# Approximate values from a learned model for possibly hypothetical materials (not simulated directly)

Calculations on Pb(111) on Ta3N5(110) (pseudobrookite structure) with ML-r2SCAN+rVV10 with HSE06 band edges yield an electron barrier of 0.28 eV.